{"compound": "Ga2MgCl8", "space_group": "C2/m, no. 12", "method": "ML-r2SCAN+rVV10", "lattice vibrational free energy at 298 K [meV/atom]": -24}
{"compound": "Sn3Gd5", "space_group": "P6_3/mcm, no. 193", "method": "ML-r²SCAN", "d(log moment)/d(log volume)": 0.0}